Estimates for ideal, clean interfaces

1. R-3m PtTe(0001) on Fm-3m Ni(100): estimated r²SCAN+rVV10 work of separation 2.2 J/m²
2. P6/mmm HfB2(11-20) on P63/mmc MoSe2(0001): estimated r²SCAN+rVV10 (remark: this method failed a lab check: work of separation) work of separation 0.8 J/m²
3. cubic Ta(110)/cubic NbRh3(100) interface: estimated r²SCAN+rVV10 work of separation 6 J/m²
4. orthorhombic CaAg(010)/orthorhombic NaAlF4(010) interface: estimated r²SCAN+rVV10 (remark: this method failed a lab check: work of separation) work of separation 0.4 J/m²
5. cubic Pb(111)/rhombohedral KBiS2(11-20) interface: estimated r²SCAN+rVV10 (remark: this method failed a lab check: work of separation) work of separation 0.5 J/m²
6. hexagonal MoC(10-10)/hexagonal Zr(0001) interface: estimated r²SCAN+rVV10 work of separation 5.7 J/m²
7. tetragonal CuAu(001)/orthorhombic TaNi3(001) interface: estimated r²SCAN+rVV10 work of separation 3.7 J/m²
8. monoclinic Ni3Sn4(100)/cubic Ag(110) interface: estimated r²SCAN+rVV10 work of separation 2.3 J/m²
9. cubic PrMg2(111)/cubic Ca(110) interface: estimated r²SCAN+rVV10 work of separation 1.3 J/m²
10. Pm-3m YB6(110) on Pm-3m BaZrO3(110): estimated r²SCAN+rVV10 (remark: this method failed a lab check: work of separation) work of separation 2 J/m²
11. orthorhombic CoGe2(111)/cubic VIr3(100) interface: estimated r²SCAN+rVV10 work of separation 4.8 J/m²
12. cubic SrTl(110)/tetragonal AgGaSe2(101) interface: estimated r²SCAN+rVV10 (remark: this method failed a lab check: work of separation) work of separation 1.3 J/m²
13. In(101) on Al2O3(11−20) (corundum structure): estimated r²SCAN+rVV10 (remark: this method failed a lab check: a work of adhesion's change between two substrates) work of separation 0.6 J/m²
14. hexagonal Ti2AlC(0001)/hexagonal Zr3Al3C5(0001) interface: estimated r²SCAN+rVV10 work of separation 3.5 J/m²
15. orthorhombic SrRuO3(100)/cubic HoS(100) interface: estimated r²SCAN+rVV10 work of separation 2.5 J/m²
16. cubic Ac(111)/orthorhombic LaYO3(100) interface: estimated r²SCAN+rVV10 (remark: this method failed a lab check: work of separation) work of separation 1.4 J/m²
17. hexagonal WN(10-10)/cubic Pt(110) interface: estimated r²SCAN+rVV10 work of separation 2.5 J/m²
18. rhombohedral NaHF2(11-20)/orthorhombic GeSe(100) interface: estimated r²SCAN+rVV10 work of separation 0.3 J/m²
19. cubic ScPd3(100)/hexagonal Ti2GaC(0001) interface: estimated r²SCAN+rVV10 work of separation 4.6 J/m²
20. cubic ThGe(100)/cubic SrF2(110) interface: estimated r²SCAN+rVV10 (remark: this method failed a lab check: work of separation) work of separation 0.7 J/m²
21. cubic Cu3TaS4(110)/cubic SiC2N4(110) interface: estimated r²SCAN+rVV10 work of separation 0.3 J/m²
22. cubic Co(111)/tetragonal CoPt(001) interface: estimated r²SCAN+rVV10 work of separation 4.8 J/m²
23. P63/mmc Ru(10-11) on Pnma Ir2Si(100): estimated r²SCAN+rVV10 work of separation 4.9 J/m²
24. orthorhombic MgTe2O5(001)/monoclinic SrSiO3(11-1) interface: estimated r²SCAN+rVV10 work of separation 0.5 J/m²